Estimates, from a fitted model

Columns: ML-estimated electrical resistivity [μΩ cm]; ML-estimated bulk modulus B [GPa]; ML-estimated energy of formation [eV/atom]; ML-estimated thermal conductivity [W/(m K)]
Fe2 La1 120, 76, 0.00, 8.1
C3 Ga1 Nb4 70, 225, -0.66, 20.6
Yb2CuO2 90, 104, -2.4, 2.18
Al1 Ni1 Ru1 Zr1 (P6_3/mmc, hexagonal) 53, 179, -0.67, 19.0
Al2 Pd1 Y1 35, 100, -0.8, 24.8
O1 V2 Zr4 140, 141, -0.9, 4.52
Cu2 Ge3 Hg1 36, 87, 0.01, 22.2
Eu5 Sn3 Sr1 270, 31.2, -0.79, 0.92
Ni2N (dinickel nitride) 42, 203, 0.06, 23.6
Co2B3 39, 269, -0.25, 33.8
CePdIn3 46, 74, -0.67, 17.5
Au1 Ce1 In3 37, 72, -0.56, 21.6
AgPt2Cd4 13, 114, -0.30, 56
Mn5SiPd2 (I4/mcm) 130, 100, -0.35, 8.6
C1 Co2 Nd1 Si2 57, 156, -0.57, 17.2
Co6Ge4N 90, 190, -0.20, 8.2
Tb0.25Dy0.75O 62, 139, -3.2, 15.9
Ga2 O1 Zr4 (Fd-3m, cubic) 120, 144, -1.3, 5.8
CeV3Ag (Cmcm) 130, 91, 0.01, 4.30
PtSc0.25Bi0.75Se 160, 114, -0.60, 1.06
Al1 Fe2 O2 130, 165, -1.8, 7.6
Bi1 Sr3 120, 24.0, -0.67, 0.92
Al3 La1 Ni1 36, 85, -0.60, 24.0
TmPt4Cd 54, 182, -0.75, 15.1
PrCo1.78P1.85As0.15 80, 101, -1.0, 12.6
Ba2 Ge2 Hg1 170, 37.9, -0.58, 1.35
RuNi4As2 110, 179, -0.27, 7.6
RuPt2 9, 295, 0.01, 86
BaAs2Ni0.4Fe1.6 (I4/mmm, tetragonal) 250, 67, -0.64, 2.04
Ce1 Os2 Si2 61, 154, -0.71, 17.6
La1 Ni1 P4 130, 107, -0.8, 3.59
Na5Ba3P 52, 10.9, -0.32, 8.7